Fr3H5Pd in P4/mbm by ML-r2SCAN -> universal anisotropic index 0.66
F4RbSb in Pnma by ML-r2SCAN+U -> density-of-states mass md* for holes 8.2 m₀